ML-r2SCAN predicts that KP5 (space group Pnma) has a Poisson ratio of 0.252. ML-r2SCAN+rVV10 shifted to the HSE06 gap gives Mg3Hg2Se5 (space group I-4m2) a birefringence at 589 nm of 0.099. ML-r2SCAN+rVV10 gives CoPtSnIn (space group F-43m) a Young's modulus of 112 GPa. ML-r2SCAN gives HfTiTa4 (space group Pbcn) an elastic constant (C44) of 46.6 GPa. ML-r2SCAN predicts that Ta4Nb5V (space group P4/mmm) has an interband ε2 (5 eV) of 19.1. ML-r2SCAN predicts that ScZr3Ir8 (space group R3m) has a resistivity times mean free path along best axis of 17.5 ×10⁻¹⁶ Ω m². ML-r2SCAN with HSE06 band edges gives the Sb vacancy (VSb) in Ba3Ga3SbSi2O14 (space group P321) (remark: further charges may be stable) a transition level below conduction band (+1/0) of 3.73 eV. ML-r2SCAN+rVV10 and r2SCAN predicts that Sr4SbPO (space group I4mm) has a total infrared intensity of 3616 km/mol. ML-r2SCAN gives Sr3Ag2Zn4 (space group Fmm2) an elastic constant (C13) of 29 GPa. ML-r2SCAN with spin–orbit coupling predicts that Na2LiAlBi2 (space group P4mm) has a valence spin splitting coefficient α of 0.3530 eV Å. ML-r2SCAN predicts that InZr2Se4 (space group Fd-3m) has an interband ε2 (5 eV) of 8.7. ML-r2SCAN with spin–orbit coupling gives MgMnZn2Te4 (space group P2_1/c) a conduction spin splitting coefficient α of 0.0001 eV Å. ML-r2SCAN predicts that V11Ir16Rh24 (space group I4_1md) has a Poisson ratio of 0.267. ML-r2SCAN+rVV10 predicts that GdSeBr (space group Pmmn) has a universal anisotropy index of 2.80. ML-r2SCAN and HSE06 gives Na2Ti2AgPdF15 (space group P-1) a reflectance below the gap of 0.0547. ML-r2SCAN+rVV10 gives Pnnm Pd2B(101) on Pnma SrH2(001) an interface dipole of 2.72 eV.